Pd3TeO6 [R-3], (12-32) surface, from the bulk band edges
functional: ML-r2SCAN
valence band maximum below the vacuum level: 5.8 eV

ZrNbSi2 [Pmc21]
functional: ML-r2SCAN
plasma energy ħω_p (r2SCAN): 3.7 eV

tetragonal Ac3LaO6 [I-4c2]
functional: ML-r2SCAN
bulk modulus: 104 GPa

Rh2O3(100) (Pbcn)/Lu2O3(110) (Ia-3) heterojunction
functional: ML-r2SCAN+rVV10 with HSE06 band edges
valence-band offset (Rh2O3 minus Lu2O3): 1.2 eV

orthorhombic CaCu5In7 [Imm2], (112) surface
functional: an ML model of the study of adsorption in HSE06+D4 (starting from r2SCAN's structures)
HSE06-D4 adsorption energy of OH: -0.8 eV

Al0.625Ga0.375As/In0.125Ga0.875As0.4375P0.5625 heterojunction on GaAs(001)
functional: ML-HSE06 + spin-orbit coupling
remark: this method failed a lab check
valence-band offset (Al0.625Ga0.375As minus In0.125Ga0.875As0.4375P0.5625): -0.2 eV

hexagonal ScAl3O6 [P63], Sc-on-Al antisite, in the growth environment that most promotes this defect
functional: ML-r2SCAN with HSE06 band edges
remark: further charges may be stable
formation energy for EF in the middle of the band gap: 0.7 eV

CaSnIrO6 [P-31c]
functional: ML-r2SCAN
shear modulus of elasticity: 50 GPa

triclinic RbCdSb [P-1]
functional: ML-r2SCAN+rVV10
hole effective mass mh*: 0.6 mₑ

orthorhombic Li2AgAuO2 [Fmmm], (100) surface
functional: ML-r2SCAN
valence band maximum below the vacuum level: 4.5 eV

monoclinic Ca2(O2)F2 [C2/m], (111) surface
functional: ML-r2SCAN
γ_surf: 0.6 J m⁻²

AgIn3As2S2 [P-4m2], Ag migration by the interstitial mechanism, charge: 1, path: the easiest
functional: ML-r2SCAN+rVV10 on a learned potential's paths
Em: 0.2 eV

LuB2/GaAs(001)
functional: ML-r2SCAN
specific interface energy γi: 0.7 J m⁻²

monoclinic ZnBeAlPN4 [P21/c]
functional: ML-HSE06
high-frequency dielectric constant: 4.3

Ac(110) (Fm-3m)/KO(111) (Cmce)
functional: ML-r2SCAN+rVV10
remark: this method failed a lab check
ideal work of separation: 1.1 J m⁻²

AgGaSiSe4 [I-4], at 300 K
functional: ML-r2SCAN+rVV10
isotopically pure κph: 2.2 W m⁻¹ K⁻¹